Estimates from a network trained on simulations for known or invented materials:

Mg<sub>3</sub>Be<sub>2</sub>SiP<sub>2</sub>Se<sub>4</sub> (Cm) was studied in ML-r²SCAN, where its estimated band gap E<sub>g</sub> equals 2.07 eV.